Surrogate-model predictions

At the ML-estimated HSE level, the Cl–Au complex (Cl_Si–Au_Si) in diamond cubic Si shows a binding energy of the complex for neutral pair from neutral constituents (energy released on pairing) of 2.66 eV. At the ML-estimated HSE level, the Zr–Ti complex (Zr_Ga–Ti_Ga) in wurtzite GaN (P6_3mc) shows a binding energy of the complex for Ti_Ga⁰ + Zr_Ga⁺ -> (Ti_Ga–Zr_Ga)⁺ (energy released on pairing) of 0.18 eV. At the surrogate HSE level, the Se–C complex (Se_N–C_N) in β-Si3N4 shows a binding energy of the complex for Fermi energy at the valence band edge (energy released on pairing) of -0.23 eV. At the surrogate HSE level, the Co–Se complex (Co_i–Se_S) in tungstenite (WS2) (P6_3/mmc) shows a binding energy of the complex for Fermi energy at the valence band edge (energy released on pairing) of -0.08 eV. At the surrogate HSE level, the Li–As complex (Li_i–As_O) in m-HfO2 (remark: shallow levels aren't counted) shows a (6+/4+) defect level above the top of the valence band of 1.49 eV. At the ML-predicted HSE level, the Sn–Ca complex (Sn_Al–Ca_Al) in alpha-Al2O3 (R-3c) shows a binding energy of the complex for Ca_Al⁺ + Sn_Al⁺ -> (Ca_Al–Sn_Al)²⁺ (energy released on pairing) of -0.04 eV. According to ML-predicted r²SCAN, interstitial S diffusion in zincblende ZnTe (F-43m) (q = 0) has a migration barrier of 0.58 eV. According to ML-HSE, the Sc–F complex (Sc_C–F_C) in 4H-SiC (remark: shallow levels aren't counted) has a (3+/2+) defect level above the top of the valence band of 0.26 eV. At the surrogate HSE level, interstitial F next to interstitial K in α-quartz SiO2 (P3221) shows a binding energy of the complex for F_i⁰ + K_i⁺ -> (F_i–K_i)⁺ (energy released on pairing) of 0.4 eV. At the estimated HSE level, Pd migration by the interstitial mechanism in BN (P63/mmc) (hexagonal, charge +2) shows a migration barrier of 0.51 eV. At the ML-estimated r²SCAN level, interstitial Mn diffusion in rutile GeO2 (P4_2/mnm) (q = +4) shows a migration barrier of 1.39 eV. At the ML-estimated HSE level, the vacancy–Zn complex (Va_Zn–Zn_Ga) in InGaZnO4 (P2/m) (ordered alloy structure) (remark: shallow levels aren't counted) shows a (+/0) defect level above the top of the valence band of 0.76 eV. At the surrogate HSE level, the Mo–C complex (Mo_Ga–C_Ga) in zincblende GaAs shows a binding energy of the complex for neutral pair from neutral constituents (energy released on pairing) of 0.64 eV. According to surrogate HSE, the Te–Sc complex (Te_O–Sc_Cu) in cuprite Cu2O has a binding energy of the complex for Sc_Cu²⁺ + Te_O⁰ -> (Sc_Cu–Te_O)²⁺ (energy released on pairing) of 0.26 eV. According to surrogate HSE, interstitial Ni diffusion in bixbyite In2O3 (Ia-3) (q = 0) has a migration barrier of 0.92 eV. According to estimated HSE, the Mn–H complex (Mn_i–H_i) in wurtzite AlN has a binding energy of the complex for Fermi energy at the conduction band edge (energy released on pairing) of 0.41 eV.